# Learned estimates of DFT results for real and hypothetical materials

When monoclinic CaPdF6 (C2/m, No. 12) is calculated with ML-DFT (r2SCAN), the ε_∞ (r2SCAN) is 2.6.

We ran ML-DFT (r2SCAN) on trigonal MgPdSeO6 (P321, No. 150) and found that its ε_∞ (r2SCAN) is 6.2.

We ran ML-r2SCANh on Ag2ZnSnSeS3 (Cm) and found that its optical dielectric constant is 6.6.

When orthorhombic GaAs2N (Pmc2_1, No. 26) is calculated with ML-hybrid DFT (HSE06), the optical dielectric constant is 7.9.

We ran ML-DFT (r2SCAN) on rhombohedral GdPt3F15 (R3m, No. 160) and found that its optical dielectric constant is 2.8.

We ran ML-DFT (r2SCAN) on trigonal Ta2W2O11 (P-3c1, No. 165) and found that its optical dielectric constant is 4.3.

When monoclinic BiCuO2 (P2_1/m, No. 11) is calculated with ML-DFT (r2SCAN), the ε_∞ (r2SCAN) is 6.6.

When Ba3CdO4 (Pm-3m) is calculated with ML-DFT (r2SCAN), the ε_∞ (r2SCAN) is 4.7.

When monoclinic niobium(IV) chloride (C2/m, No. 12) is calculated with ML-DFT (r2SCAN), the ε_∞ (r2SCAN) is 4.2.

We ran ML-r2SCAN+U and HSE06 on orthorhombic Na3Li2Cu3Ti4O12 (Cmcm, No. 63) and found that its optical dielectric constant is 4.6.

We ran ML-hybrid DFT (HSE06) on monoclinic CsCr5O8 (C2/m, No. 12) and found that its optical dielectric constant is 4.4.

When cubic Sr4Al6O12Te (I-43m, No. 217) is calculated with ML-DFT (r2SCAN), the optical dielectric constant is 3.0.

We ran ML-DFT (r2SCAN) on trigonal SrBeAsH (P3m1, No. 156) and found that its optical dielectric constant is 7.3.

When orthorhombic RbCuCdSe2 (Cmme, No. 67) is calculated with ML-hybrid DFT (HSE06), the optical dielectric constant is 4.8.

We ran ML-hybrid DFT (HSE06) on tetragonal ZnHfF6 (I4_122, No. 98) and found that its optical dielectric constant is 2.1.

We ran ML-DFT (r2SCAN) on monoclinic Cs2Rb4Lu3V3F18 (Cc, No. 9) and found that its ε_∞ (r2SCAN) is 2.5.

We ran ML-DFT (r2SCAN) on WN2 (P63/mmc) and found that its optical dielectric constant is 14.

We ran ML-DFT (r2SCAN) on tetragonal SrGa2Nb2O9 (I4/mmm, No. 139) and found that its ε_∞ (r2SCAN) is 4.8.

We ran ML-hybrid DFT (HSE06) on monoclinic LiGaCSeO6 (C2, No. 5) and found that its optical dielectric constant is 2.9.

When orthorhombic In2PdO4 (Cmce, No. 64) is calculated with ML-hybrid DFT (HSE06), the optical dielectric constant is 4.9.

When orthorhombic Ca2ZrBr2O9 (Fdd2, No. 43) is calculated with ML-hybrid DFT (HSE06), the optical dielectric constant is 3.3.

When BaZn2Se3 (Cc) is calculated with ML-DFT (r2SCAN), the ε_∞ (r2SCAN) is 6.1.

When tetragonal Fe2WO6 (P4_2/mnm, No. 136) is calculated with ML-DFT (r2SCAN), the ε_∞ (r2SCAN) is 6.9.

When Ba4Dy3ScAg4Te12 (P3) is calculated with ML-hybrid DFT (HSE06), the optical dielectric constant is 7.8.

When monoclinic FrAgO (C2, No. 5) is calculated with ML-r2SCAN and r2SCAN+rVV10, the optical dielectric constant is 4.1.

When orthorhombic Mg3NiO4 (Pmmn, No. 59) is calculated with ML-hybrid DFT (HSE06), the optical dielectric constant is 3.5.

When rhombohedral copper chromium diselenide (R-3m, No. 166) is calculated with ML-hybrid DFT (HSE06), the optical dielectric constant is 10.

When monoclinic TaHgRhSeO8 (Cc, No. 9) is calculated with ML-DFT (r2SCAN), the ε_∞ (r2SCAN) is 6.5.

We ran ML-r2SCAN and r2SCAN+rVV10 on rhombohedral PtGe3S8 (R-3m, No. 166) and found that its optical dielectric constant is 8.

When orthorhombic Pr8P7AuSe8 (Pnma, No. 62) is calculated with ML-DFT (r2SCAN), the ε_∞ (r2SCAN) is 11.

We ran ML-r2SCAN+U and HSE06 on orthorhombic LiTiVO4 (Cmcm, No. 63) and found that its optical dielectric constant is 4.4.

When Rb2PuMnZn2Se6 (I-4) is calculated with ML-r2SCAN+rVV10 and PBEsol, the optical dielectric constant is 7.2.